Estimates from a network trained on simulations for known or invented materials (not first-principles results)

[ML-r²SCAN+rVV10] N13H18BrClO3 (P21): effective hole mass = 18 m0
[ML-r²SCAN+rVV10] C12H28B10N2 (C2/m, No. 12): effective hole mass = 8 m0